Estimates for ideal, clean interfaces

{"compound": "Re (0001) deposited on Zr-terminated CaZrO3 (010)", "method": "estimated r2SCAN+rVV10", "remark": "this method failed a lab check: a work of adhesion's change between two substrates", "work of separation W_sep [J m⁻²]": 1.58}
{"compound": "I41/amd WB(112) on Pm-3n Cr3Si(100)", "method": "estimated r2SCAN+rVV10", "work of separation W_sep [J m⁻²]": 5.16}
{"compound": "hexagonal GaN (10-10) on cubic CaO (100)", "method": "estimated r2SCAN+rVV10", "work of separation W_sep [J m⁻²]": 1.04}
{"compound": "cubic Xe (111) on orthorhombic BaBr2 (001)", "method": "estimated r2SCAN+rVV10", "work of separation W_sep [J m⁻²]": 0.14}
{"compound": "I4/mcm W2B(101) on R-3m TlErS2(0001)", "method": "estimated r2SCAN+rVV10", "remark": "this method failed a lab check: work of separation", "work of separation W_sep [J m⁻²]": 0.94}
{"compound": "Sn (100) deposited on Li3PO4 (010)", "method": "estimated r2SCAN+rVV10", "remark": "this method failed a lab check: a work of adhesion's change between two substrates", "work of separation W_sep [J m⁻²]": 0.34}
{"compound": "cubic MgAg (100) on orthorhombic Ag3Sn (001)", "method": "estimated r2SCAN+rVV10", "work of separation W_sep [J m⁻²]": 1.68}
{"compound": "tetragonal TiAl (001) on hexagonal Co (0001)", "method": "estimated r2SCAN+rVV10", "work of separation W_sep [J m⁻²]": 5.05}